Estimates from a network trained on simulations

When Ba8Pt2Ag3 in C2/m is calculated with ML-DFT (r2SCAN), the bulk modulus is 15.7 GPa.
We ran ML-DFT (r2SCAN) on orthorhombic Au<sub>2</sub>Y<sub>3</sub>Ca in Pmc2<sub>1</sub> and found that its bulk modulus is 60 GPa.